Estimates for ideal, clean interfaces

compound & method & remark & ideal work of separation (W$_{sep}$) [J/m2] \\
\hline
TmAu (100)/RuO$_{2}$ (101) interface & ML-predicted r2SCAN+rVV10 & - & 4.59 \\
CoGa (110)/AgIn$_{5}$Se$_{8}$ (001) interface & ML-predicted r2SCAN+rVV10 & this method failed a lab check: work of separation & 0.75 \\